Estimated by a model fitted to DFT

Task: estimate the estimated HSE06 result for Cl on C's site next to interstitial Li in 4H-SiC.
Answer: binding energy for E_F pinned at mid-gap -0.01 eV